* (001)-oriented Bi2 O9 Se2 surface (space group P41212), from the bulk band edges: ML-r2SCAN meta-GGA E_vac − E_VBM 7.71 eV
* (001)-oriented Ba1 Cd1 H4 surface (space group Cmcm), from the bulk band edges: ML-HSE06 hybrid DFT E_vac − E_VBM 5.03 eV
* RuC2O4 (space group C2/c), (110) surface, from the bulk band edges: ML-r2SCAN+rVV10 E_vac − E_VBM 6.12 eV
* Mg2NiO3 (space group Immm), (101) surface, from the bulk band edges: ML-r2SCAN meta-GGA E_vac − E_VBM 4.79 eV